Properties predicted by machine learning for possibly hypothetical materials

an ML model of a dielectric-dependent hybrid + SOC run on Y0.5La0.5ScO3/LaSc0.25Al0.75O3 heterostructure on a (001) PbHfO3 substrate (remark: this method failed a lab check) finished: CBM of LaAl0.75Sc0.25O3 relative to La0.5Y0.5ScO3 = -0.28 eV